Machine-learning estimates, not calculations

InGaZnO4 (P2/m), V_In vacancy paired with the Zn vacancy, an ordered alloy | ML-predicted HSE06 (remark: shallow levels aren't counted) | transition level below conduction band (-4/-5): 0.51 eV